crystal, space group, theory, cohesive energy [eV/atom]
CaZn2S3, Pmn21, ML-DFT (r2SCAN), 3.67